an ML model of a dielectric-dependent hybrid with spin–orbit coupling gives the interface of LaAlO3 with BaxSr1−xGeO3 (x = 0.5), strained to BiAlO3 (001) (remark: this method failed a lab check) a barrier height for electrons going from LaAlO3 to Ba0.5Sr0.5GeO3 of -3.6 eV.

an ML model of a dielectric-dependent hybrid with spin–orbit coupling gives the interface of β-(AlxGa1−x)2O3 (x = 0.75) with β-Ga2O3, strained to β-Ga2O3 (001) (remark: this method failed a lab check) a barrier height for electrons going from β-Al1.5Ga0.5O3 to β-Ga2O3 of -1.3 eV.

an ML model of a dielectric-dependent hybrid with spin–orbit coupling predicts that the interface of PbSnxTi1−xO3 (x = 0.75) with La0.5Y0.5Al0.75Sc0.25O3, strained to PbSn0.75Ti0.25O3 (001) (remark: this method failed a lab check) has a barrier height for electrons going from PbSn0.75Ti0.25O3 to La0.5Y0.5Al0.75Sc0.25O3 of 2.4 eV.

an ML model of a dielectric-dependent hybrid with spin–orbit coupling predicts that the interface of β-(AlxGa1−x)2O3 (x = 0.75) with β-(AlxGa1−x)2O3 (x = 0.375), strained to β-Al0.25Ga1.75O3 (−201) (remark: this method failed a lab check) has a barrier height for electrons going from β-Al1.5Ga0.5O3 to β-Al0.75Ga1.25O3 of -0.6 eV.

an ML model of a dielectric-dependent hybrid with spin–orbit coupling gives the interface of β-Al0.25In0.25Ga1.5O3 with β-AlInxGa1−xO3 (x = 0.25), strained to β-Ga2O3 (010) (remark: this method failed a lab check) a barrier height for electrons going from β-Al0.25In0.25Ga1.5O3 to β-AlIn0.25Ga0.75O3 of 0.6 eV.

an ML model of a dielectric-dependent hybrid with spin–orbit coupling predicts that the interface of β-AlGaO3 with β-Al0.5In0.25Ga1.25O3, strained to β-Al1.25In0.25Ga0.5O3 (001) (remark: this method failed a lab check) has a barrier height for electrons going from β-AlGaO3 to β-Al0.5In0.25Ga1.25O3 of -0.8 eV.

an ML model of a dielectric-dependent hybrid with spin–orbit coupling gives the interface of PbZrxTi1−xO3 (x = 0.5) with SrZrxSn1−xO3 (x = 0.75), strained to GdScO3 (001) (remark: this method failed a lab check) a barrier height for electrons going from PbZr0.5Ti0.5O3 to SrZr0.75Sn0.25O3 of 1.8 eV.

an ML model of a dielectric-dependent hybrid with spin–orbit coupling gives the interface of NaSbO3 with SrSnxTi1−xO3 (x = 0.5), strained to SrTiO3 (001) (remark: this method failed a lab check) a barrier height for electrons going from NaSbO3 to SrSn0.5Ti0.5O3 of 2.5 eV.

an ML model of a dielectric-dependent hybrid with spin–orbit coupling predicts that the interface of BiScO3 with LaAlxIn1−xO3 (x = 0.75), strained to GdScO3 (001) (remark: this method failed a lab check) has a barrier height for electrons going from BiScO3 to LaAl0.75In0.25O3 of 1.7 eV.

an ML model of a dielectric-dependent hybrid with spin–orbit coupling gives the interface of SrSnO3 with SrTiO3, strained to Ba0.5Ca0.5SnO3 (001) (remark: this method failed a lab check) a barrier height for electrons going from SrSnO3 to SrTiO3 of 0.0 eV.

an ML model of a dielectric-dependent hybrid with spin–orbit coupling gives the interface of BaZrxHf1−xO3 (x = 0.75) with BaxSr1−xZrO3 (x = 0.5), strained to Sr0.5Pb0.5HfO3 (001) (remark: this method failed a lab check) a barrier height for electrons going from BaZr0.75Hf0.25O3 to Ba0.5Sr0.5ZrO3 of 0.1 eV.

an ML model of a dielectric-dependent hybrid with spin–orbit coupling predicts that the interface of KxAg1−xNbO3 (x = 0.5) with BiInxGa1−xO3 (x = 0.25), strained to SrTiO3 (001) (remark: this method failed a lab check) has a barrier height for electrons going from K0.5Ag0.5NbO3 to BiIn0.25Ga0.75O3 of 1.2 eV.

an ML model of a dielectric-dependent hybrid with spin–orbit coupling predicts that the interface of Sr0.5Pb0.5Zr0.75Sn0.25O3 with Ba0.5Sr0.5Zr0.75Sn0.25O3, strained to KNbO3 (001) (remark: this method failed a lab check) has a barrier height for electrons going from Sr0.5Pb0.5Zr0.75Sn0.25O3 to Ba0.5Sr0.5Zr0.75Sn0.25O3 of 0.6 eV.

an ML model of a dielectric-dependent hybrid with spin–orbit coupling predicts that the interface of SrxPb1−xZrO3 (x = 0.5) with BaTiO3, strained to PbZr0.5Sn0.5O3 (001) (remark: this method failed a lab check) has a barrier height for electrons going from Sr0.5Pb0.5ZrO3 to BaTiO3 of -1.8 eV.

an ML model of a dielectric-dependent hybrid with spin–orbit coupling predicts that the interface of NaTaO3 with BaxPb1−xTiO3 (x = 0.5), strained to AgTaO3 (001) (remark: this method failed a lab check) has a barrier height for electrons going from NaTaO3 to Ba0.5Pb0.5TiO3 of -0.6 eV.

an ML model of a dielectric-dependent hybrid with spin–orbit coupling predicts that the interface of β-(InxGa1−x)2O3 (x = 0.25) with β-Al1.25In0.5Ga0.25O3, strained to β-Ga2O3 (001) (remark: this method failed a lab check) has a barrier height for electrons going from β-In0.5Ga1.5O3 to β-Al1.25In0.5Ga0.25O3 of 0.8 eV.